# Surrogate-model predictions for real and hypothetical materials (not first-principles results)

## P4/nmm TmOI(001) on Pa-3 RuTe2(100)
ML-r2SCAN+rVV10 with HSE06 band edges results
remark: 4f levels left out
valence band step from RuTe2 to TmOI: -1.27 eV

## amorphous Zr71Si18B7Ga4
ML-DFT-r2SCAN results
remark: a learned potential made the glass
volumetric mass density: 6.05 g cm⁻³

## CaZrNbAs3O13 (space group P-1)
ML-DFT-r2SCAN results
formation energy: -2.27 eV per atom

## tetragonal BiOBr(001)/marcasite-type OsSb2(101) interface
ML-r2SCAN+rVV10 with HSE06 band edges results
valence band step from OsSb2 to BiOBr: -2.93 eV

## HfB4P12 (space group Im-3)
ML-DFT-r2SCAN results
plasma frequency ωp: 1.73 eV

## amorphous Al2O3–largely disordered AlIr interface, with 7 O/nm² at the interface
ML-DFT-r2SCAN results
remark: a learned potential made the glass
ideal work of separation with unrelaxed surfaces: 3.36 J/m^2

## intermetallic LaYAl2Ni4 (space group P4/nmm), (201)-oriented surface
an ML model of the study of adsorption in HSE06 (starting from r2SCAN's structures) results
DFT-HSE06 adsorption energy of atomic hydrogen: -0.87 eV

## palladium selenide Pd2Se (space group Pnma), (010)-oriented surface
ML-DFT-r2SCAN results
E_surf: 0.54 J/m^2

## ZnTeSe2 (space group P21/c)
ML-DFT-HSE06 results
estimated bandgap energy: 1.48 eV

## scandium titanium niobium nitride ScTi2NbN4 (space group P2/m), Sc–Nb exchange defect, charge: 0
ML-DFT-r2SCAN results
total energy change on exchanging the positions of two nearby atoms: -0.35 eV

## Ca3LaAsP16Se3 (space group P-1), carriers: holes
ML-HSE06 with spin-orbit coupling where it matters, averaged at 300 K, over all directions results
average effective mass of holes with the HSE06 hybrid functional: 1.18 mₑ

## cubic Cu3TaSe4(110)/InSe(0001) (P-6m2) interface
ML-r2SCAN+rVV10 with HSE06 band edges results
valence band step from InSe to Cu3TaSe4: 0.74 eV

## a-La0.42Mg0.36Sr0.22OxNy (N/(N+O) = 0.07)
ML-DFT-r2SCAN results
remark: a learned potential made the glass
estimated bandgap with tail states: 2.67 eV

## monolayer SnO on 1T-TaSe2
ML-r2SCAN+rVV10 results
work of separation without relaxation: 0.24 J/m^2

## amorphous Bi40Zn31In29 oxide
ML-r2SCAN+rVV10 results
remark: a learned potential made the glass
volumetric mass density: 7.40 g cm⁻³

## beryllium vanadium sulfide Be15VS16 (space group R3m)
ML-HSE06+D3 results
optical dielectric constant: 4.92